# Neural-network predictions for possibly hypothetical materials (not calculations)

GeSi2S6 (Fdd2), (010) surface, from the bulk band edges | ML-HSE06 | valence band maximum below the vacuum level: 7.33 eV
CuAlN3O4 (Pmn21) | ML-DD-RSH-CAM with spin-orbit coupling | estimated bandgap energy: 4.90 eV
GaN covered by amorphous YLaO3 | ML-r2SCAN with hybrid band edges (remark: a learned potential made the glass; this method failed a lab check) | conduction band offset (YLaO3 relative to GaN): 1.59 eV
Nb4SiGeO14 (P-1) | ML-r2SCAN+rVV10 | electron effective mass: 1.69 m0